Machine-learning estimates, not calculations

MgO (Fm-3m), interstitial Cu next to interstitial Cu by ML-HSE06 (remark: shallow levels aren't counted) → (+2/0) level measured from the valence band maximum 5.15 eV
wurtzite AlN (P63mc), nearest-neighbour configuration of substitutional Nb on the Al site and Zr on the Al sublattice by surrogate HSE06 (remark: shallow levels aren't counted) → ε(+2/+1) above the valence band maximum 3.06 eV
bulk hexagonal BN, Zr substituting for B beside Si replacing a B atom by ML-predicted HSE06 (remark: shallow levels aren't counted) → ε(-1/-2) referenced to the valence band edge 5.15 eV
wurtzite GaN, Ga atom occupying a N site paired with an extra, interstitial Ni atom by ML-predicted HSE06 (remark: shallow levels aren't counted) → +1/0 level relative to the VBM 1.72 eV
baddeleyite (ZrO2), single Li atom replacing Zr next to the Sr_Zr substitutional defect by ML-predicted HSE06 (remark: shallow levels aren't counted) → location of ε(-3/-5) above the valence band edge 2.55 eV
α-quartz SiO2, Ge_Si-Be_i pair by surrogate HSE06 (remark: shallow levels aren't counted) → transition level above valence band (+1/0) 4.68 eV
monoclinic HfO2, nearest-neighbor pair of interstitial nickel and a nitrogen atom occupying an oxygen site by ML-estimated HSE06 (remark: shallow levels aren't counted) → energy of the +3/+2 transition above the valence band top 1 eV
zinc-blende GaAs, In on the Ga site next to an extra, interstitial Fe atom by ML-estimated HSE06 (remark: shallow levels aren't counted) → transition level above valence band (+1/0) 0.76 eV
Si2N2O (Cmc21), Ti occupying one Si site as a nearest neighbour of Na substituting for Si by estimated HSE06 (remark: shallow levels aren't counted) → 0/-1 charge-state transition energy above the VBM 1.3 eV
4H-SiC, defect pair of Co in an interstitial position and a vanadium dopant on a Si site by estimated DFT-HSE06 (remark: shallow levels aren't counted) → ε(+2/+1) − Ev 0.66 eV
SiGe, ordered as zinc blende (the real alloy is random), N_Ge substitutional defect and the P-on-Ge substitution on neighbouring sites by surrogate HSE06 (remark: shallow levels aren't counted) → transition level for +2/+1 relative to the VBM 0 eV
alpha-Al2O3 (R-3c), single Ni interstitial immediately neighbouring Hf substituting for Al by ML-HSE06 (remark: shallow levels aren't counted) → position of the -2/-3 level above the VBM 8.02 eV
diamond cubic Si, C_Si-Cl_Si pair by surrogate HSE06 (remark: shallow levels aren't counted) → +2/+1 thermodynamic level (from VBM) 0.24 eV
cubic GaSb, Zn at a site normally held by Ga directly beside Cd on the Ga sublattice by ML-estimated HSE06 (remark: shallow levels aren't counted) → -1/-2 level, VBM-referenced 0.2 eV
anatase TiO2, C_O-Si_Ti complex by ML-HSE06 (remark: shallow levels aren't counted) → +6/+4 ionization level above the VBM 2.35 eV
zinc-blende ZnTe, Ti on Zn's site next to interstitial Mn by ML-estimated HSE06 (remark: shallow levels aren't counted) → ε(+3/+2) above the valence band maximum 0 eV